Estimates from a network trained on simulations for possibly hypothetical materials:

When amorphous Mo₇₃Ti₁₈Ni₉ (at.%) is calculated with ML-DFT-r2SCAN (remark: a learned potential made the glass; the modulus is about 15% above a fully relaxed glass's), the modulus of elasticity is 144 GPa.
When the HfIr₃/GaAs(001) interface is calculated with ML-DFT-r2SCAN, the interface energy E_int is 0.77 J m-2.
When the (10-1) surface of CaGeO₄ in C2/c (from the bulk band edges) is calculated with ML-DFT-r2SCAN, the E_vac − E_VBM is 6.93 eV.
When a Cr(110) coating on WSi₂(101) (molybdenum disilicide structure) is calculated with ML-r2SCAN+rVV10 (remark: this method failed a lab check), the work of separation is 4.17 J m-2.